ML-r2SCAN predicts that the (10-1) surface of ZrO(SeO4) in C2/c has an ionization potential (IP) of 8.10 eV. ML-r²SCAN+rVV10 gives the (20-21) facet of RbSrCl3 in #194 an ionization potential (IP) of 6.69 eV. ML-r²SCAN+rVV10 predicts that the (11-20) surface of MoBSe3 in P-3m1 has an ionization potential (IP) of 5.18 eV. ML-r2SCAN predicts that the (101) facet of Rb17Sc3In16Hf2O40 in #6 has an ionization potential (IP) of 3.27 eV. ML-r²SCAN+rVV10 predicts that the (01-1) facet of C4H6N4O4 in #2 has an ionization potential (IP) of 6.39 eV. ML-r2SCAN gives the (01-12) surface of BaHgS2 in R-3m an ionization potential (IP) of 5.29 eV. ML-r2SCAN gives the (100) surface of C7H9AuN4S2 in P-1 an ionization potential (IP) of 5.65 eV. ML-r²SCAN+U+rVV10 predicts that the (001) facet of TlPd2TiO5 in #14 has an ionization potential (IP) of 4.88 eV. ML-r²SCAN+U gives the (010) facet of H2SrMnV2O8 in #14 an ionization potential (IP) of 5.49 eV. ML-r2SCAN predicts that the (21-31) facet of Ca6MgF14 in #148 has an ionization potential (IP) of 8.12 eV. ML-r²SCAN+U gives the (001) facet of Cs3VCl6·4H2O in #71 an ionization potential (IP) of 5.39 eV. ML-r²SCAN+U gives the (001) facet of Mg3V7P5O20 in #12 an ionization potential (IP) of 4.20 eV. ML-r2SCAN predicts that the (100) facet of SRO (SrRuO3) in #12 has an ionization potential (IP) of 3.38 eV. ML-r²SCAN+rVV10 gives the (010) facet of HgCdPBr in #33 an ionization potential (IP) of 6.07 eV. ML-r²SCAN+rVV10 gives the (20-21) facet of Li2HoYTe4 in #164 (remark: 4f levels left out) an ionization potential (IP) of 5.05 eV. ML-r²SCAN+rVV10 predicts that the (001) facet of ScHo3Se6 in #11 (remark: 4f levels left out) has an ionization potential (IP) of 5.71 eV. ML-r2SCAN predicts that the (102) facet of Ca5CdWO6F6 in #1 has an ionization potential (IP) of 5.79 eV. ML-r²SCAN+rVV10 gives the (100) facet of calcium sulphide (CaS) in #225 an ionization potential (IP) of 5.08 eV. ML-r²SCAN+rVV10 gives the (001) facet of NdIF2 in #11 (remark: 4f levels left out) an ionization potential (IP) of 7.10 eV. ML-r²SCAN+rVV10 predicts that the (114) surface of C6H6MnO6S in Pnma has an ionization potential (IP) of 5.00 eV. ML-r2SCAN gives the (102) surface of PbCu16Zn8Ge7S32 in P-4 an ionization potential (IP) of 5.25 eV. ML-r²SCAN+rVV10 gives the (111) facet of Li3MgI5 in #12 an ionization potential (IP) of 6.33 eV. ML-r2SCAN gives the (100) facet of scandium mononitride (ScN) in #225 an ionization potential (IP) of 3.69 eV. ML-r2SCAN predicts that the (11-22) facet of CsCaInBr6 in #149 has an ionization potential (IP) of 6.81 eV. ML-r²SCAN+rVV10 predicts that the (102) facet of SiTeO5 in #70 has an ionization potential (IP) of 7.84 eV. ML-r2SCAN predicts that the (10-10) facet of table salt (NaCl) in #186 has an ionization potential (IP) of 7.07 eV. ML-r²SCAN+U predicts that the (110) surface of ZrWO4 in P2/c has an ionization potential (IP) of 5.00 eV. ML-r2SCAN predicts that the (001) facet of Sr3Ge2As4 in #15 has an ionization potential (IP) of 4.20 eV. ML-r2SCAN gives the (01-11) facet of LiRhS2 in #164 an ionization potential (IP) of 4.79 eV. ML-r2SCAN predicts that the (021) facet of Zn3CdO4 in #65 has an ionization potential (IP) of 5.02 eV. ML-r2SCAN predicts that the (10-1) surface of CuTa2O6 in C2/m has an ionization potential (IP) of 6.93 eV. ML-r²SCAN+U gives the (0001) facet of CsVMo2O8 in #164 an ionization potential (IP) of 3.93 eV.